Learned estimates of DFT results for possibly hypothetical materials (not simulated directly).

rhombohedral Sr₃Lu₄O₉ (space group R32) was studied in ML-r2SCAN0, where its formation energy equals -3.5 eV per atom. Within ML-r2SCAN+U, tetragonal NiMn₄O₅ (space group I4/m) is found to have a formation energy of -1.8 eV per atom. Within ML-optB86b-vdW, monoclinic Ho₄Ga₆IrRu (space group Cm) is found to have a formation energy of -0.7 eV per atom. Within ML-r²SCAN, tetragonal BaZnInGa₂ (space group I4̄m2) is found to have a formation energy of -0.4 eV per atom.